Pd2IrSb (space group P4/mmm) by ML-DFT-r2SCAN => E_form -0.1 eV/atom
Ba2ScAl7Co2Au4 (space group P3m1) by ML-DFT-r2SCAN => E_form -0.5 eV/atom
BiTl2O3F3 (space group P21/c) by ML-r²SCAN+rVV10 => E_form -1.6 eV/atom
Au2In3 (space group P63/mmc) by ML-r²SCAN+D4 => E_form -0.3 eV/atom
Nb6AgSn (space group Pm-3) by ML-DFT-r2SCAN => E_form 0.0 eV/atom
Sc2Ca4Ga3C3 (space group C2) by ML-DFT-r2SCAN => E_form -0.4 eV/atom
VCr3MnSn (space group P3m1) by ML-DFT-r2SCAN => E_form 0.0 eV/atom
Sr15LaZr7IrO32 (space group Pm) by ML-r²SCANh => E_form -3.3 eV/atom
Na2CuO2 (space group Immm) by ML-DFT-r2SCAN => E_form -1.2 eV/atom
Y3Rh4In7 (space group C2/m) by ML-DFT-PBEsol => E_form -0.6 eV/atom
Cu23HgAs7PoS32 (space group Cm) by ML-r²SCANh => E_form -0.3 eV/atom
CoPd4Pt5 (space group P4/mmm) by ML-DFT-r2SCAN => E_form -0.1 eV/atom